None of the values below was calculated or measured; each is a machine-learned estimate of what the named method would yield. Some random noise has been added.

With the estimated r2SCAN functional, the bulk-to-interface transfer energy (dopant energy at the best interface site minus that in the semiconductor) for As at a site normally held by Si at the interface of K on Si(001) (remark: an idealized interface) works out to about -1.3 eV.
When the centre in germanium resulting from the capture of the Co_i defect by a monovacancy is treated with estimated HSE06, the neutral complex binding energy is 3.1 eV.
For an interface holding Mn at 2.0 atoms per nm² between In(101) and rock salt-type TiN(110) (remark: not checked against measurements), the relaxed separation work expected from estimated r2SCAN is 1.8 J/m².
We consider the Au(001)/MoB2(10-14) (rhombohedral MoB2 structure) interface with 2.9e14 atoms/cm² of S (remark: this method has passed no lab check, and failed one on pairs that react), for which the estimated r2SCAN+rVV10 work of separation (relaxed separated slabs minus the joined interface, per unit area, with the impurity on its preferred side) is about 1.40 J/m².
Estimated r2SCAN+rVV10 predicts the relaxed film-substrate work of separation for an overlayer of Bi(0001) on A-type sesquioxide-type La2O3(0001) with H at a coverage of 1.71 ML at the buried interface (remark: this method failed a lab check: a work of adhesion's change between two substrates) to be 0.47 J/m2.
With the estimated HSE06 functional, the pairing energy (isolated neutral defects minus neutral pair, positive if bound) for Ge (Fd-3m) with interstitial S sitting right next to the Zr_Ge substitutional defect works out to 1.72 eV.
The estimated r2SCAN number for the segregation energy per dopant atom of an interstitial N atom at the interface between Hf5Si3 and Ge(111) (remark: an idealized interface) is -2.6 eV.
Within estimated HSE06, the neutral-pair binding energy for Ta substituting for Ge paired with the As-on-Ge substitution at nearest-neighbour distance in Ge comes to 0.8 eV.
The estimated HSE06 sequential binding energy (energy with which the preformed neutral cluster holds one further neutral interstitial) for the defect in silicon made by adding an extra Ru atom between lattice sites to a dopant-vacancy complex of composition Sn2V is about 3.0 eV.
If you need the bulk-to-interface segregation energy for a single Ge atom replacing Si at an interface site in the Rh2Sn (relaxed from COD 1522864)/Si(111) stack (remark: an idealized interface), estimated r2SCAN gives 0.1 eV.
In this work, the pair binding energy for an extra W atom between lattice sites next to Br on the S sublattice in WS2 (P63/mmc) (remark: all defects neutral) at the estimated HSE06 level is about -0.36 eV.
What does estimated HSE06 give for the total complex binding energy (summed formation energies of the neutral constituents minus that of the neutral cluster) of a cluster of one C and two Bi substituted next to a vacancy in Ge (Fd-3m)? about 3.4 eV.
In estimated HSE06, the complex binding energy (sum of the two neutral formation energies minus that of the neutral pair) associated with Cr on the Si sublattice and an extra Ta atom between lattice sites on neighbouring sites in SiGe (F-43m) is 2.3 eV.
In estimated r2SCAN, the dopant segregation energy (best interface site relative to the semiconductor interior, negative if the interface is preferred) associated with one Zn atom in place of a host Ge atom located at the Ge(001)/Y (hcp) boundary (remark: an idealized interface) is -1.4 eV.
In estimated HSE06, the neutral-pair binding energy (positive when the pair is more stable than its separate neutral parts) associated with the nearest-neighbour pair of interstitial Zn and substitutional P on the N site in orthorhombic Si2N2O is 1.5 eV.
